Machine-learning estimates, not calculations

YB2(10-11)/HfSe2(0001) stack / surrogate r2SCAN+rVV10 (remark: this method failed a lab check: work of separation) / W_sep 0.96 J/m^2
Na(110)/SrBi2O4(100) stack / surrogate r2SCAN+rVV10 (remark: this method failed a lab check: work of separation) / W_sep 0.32 J/m^2
Fd-3m LaNi2(111) on Cmcm ZrSi(010) / surrogate r2SCAN+rVV10 / W_sep 2.36 J/m^2
P63/mmc Re(0001) on P3121 GeO2(01-11) / surrogate r2SCAN+rVV10 (remark: this method failed a lab check: work of separation) / W_sep 2.97 J/m^2
LaCu2(10-11)/HoMg(100) stack / surrogate r2SCAN+rVV10 / W_sep 2.14 J/m^2
Y(0001) on MgGa2O4(001) (spinel structure) / surrogate r2SCAN+rVV10 (remark: this method failed a lab check: a work of adhesion's change between two substrates) / W_sep 2.06 J/m^2
LiAlSi(100)/LaOF(001) stack / surrogate r2SCAN+rVV10 / W_sep 1.82 J/m^2
R-3m RbTbS2(10-14) on Fm-3m PbTe(111) / surrogate r2SCAN+rVV10 / W_sep 0.44 J/m^2
Li(110)/V2B3(010) stack / surrogate r2SCAN+rVV10 / W_sep 2.45 J/m^2
Nb5Te4(110)/Ni3N(10-11) stack / surrogate r2SCAN+rVV10 / W_sep 2.26 J/m^2
YTaO4(001)/orthorhombic SrZrO3(010) stack / surrogate r2SCAN+rVV10 / W_sep 1.32 J/m^2
Mo2N(101)/ZnSnSb2(110) stack / surrogate r2SCAN+rVV10 (remark: this method failed a lab check: work of separation) / W_sep 3.05 J/m^2
Fm-3m Pd(111) on Fm-3m NiSi2(111) / surrogate r2SCAN+rVV10 / W_sep 4.13 J/m^2
Pm-3m SrHg(100) on P-6m2 TaN(11-20) / surrogate r2SCAN+rVV10 / W_sep 2.12 J/m^2
Ru(10-11)/RuGe(100) stack / surrogate r2SCAN+rVV10 (remark: this method failed a lab check: work of separation) / W_sep 4.35 J/m^2
Fm-3m Au(100) on Pm-3m ThRh3(110) / surrogate r2SCAN+rVV10 / W_sep 3.33 J/m^2
Ti3B4(001)/ZrPtGe(001) stack / surrogate r2SCAN+rVV10 / W_sep 3.54 J/m^2
P-62m TaN(11-20) on R-3m B6P(10-11) / surrogate r2SCAN+rVV10 (remark: this method failed a lab check: work of separation) / W_sep 2.86 J/m^2
Pt(001) on a Nb2C(01−12) substrate / surrogate r2SCAN+rVV10 (remark: this method has passed no lab check, and failed one on pairs that react) / W_sep 4.96 J/m^2
Pm-3m CoGa(110) on Fd-3m ZnAl2S4(100) / surrogate r2SCAN+rVV10 (remark: this method failed a lab check: work of separation) / W_sep 0.88 J/m^2
Sc(0001) on a baddeleyite-type ZrO2(−111) substrate / surrogate r2SCAN+rVV10 (remark: this method failed a lab check: a work of adhesion's change between two substrates) / W_sep 2.32 J/m^2
K3P(0001)/Nb2O5(100) stack / surrogate r2SCAN+rVV10 / W_sep 0.72 J/m^2
Ni(111)/HfSiO4(101) stack / surrogate r2SCAN+rVV10 (remark: this method failed a lab check: work of separation) / W_sep 1.35 J/m^2
Na(100)/MgS(100) stack / surrogate r2SCAN+rVV10 (remark: this method failed a lab check: work of separation) / W_sep 0.39 J/m^2
Ni2Si(100)/Mo(110) stack / surrogate r2SCAN+rVV10 / W_sep 4.58 J/m^2
PtGe2(110)/Mg3Sb2(10-11) stack / surrogate r2SCAN+rVV10 (remark: this method failed a lab check: work of separation) / W_sep 0.85 J/m^2
P-3m1 Ni2In3(0001) on Cmcm Pd3S(001) / surrogate r2SCAN+rVV10 / W_sep 2.96 J/m^2
ErMg(100)/InS(100) stack / surrogate r2SCAN+rVV10 (remark: this method failed a lab check: work of separation) / W_sep 3.17 J/m^2
MgO(100)/RbHoSe2(0001) stack / surrogate r2SCAN+rVV10 / W_sep 0.17 J/m^2
Rb2Se(110)/YTaO4(001) stack / surrogate r2SCAN+rVV10 / W_sep 0.65 J/m^2
SrZnO2(100)/YOF(0001) stack / surrogate r2SCAN+rVV10 / W_sep 0.44 J/m^2
Pnma PdSi(011) on I4/mcm AgAuF4(100) / surrogate r2SCAN+rVV10 (remark: this method failed a lab check: work of separation) / W_sep 2.78 J/m^2